Machine-learning estimates, not calculations

| crystal | case | functional | remark | result |
|---|---|---|---|---|
| 4H-SiC | Mn interstitial with charge +2 | surrogate r2SCAN | - | hopping barrier for long-range diffusion 2.9 eV |
| monoclinic HfO2 | N_i interstitial next to a Ni atom at an interstitial site | estimated HSE06 | shallow levels aren't counted | -2/-3 ionization level above the VBM 4.08 eV |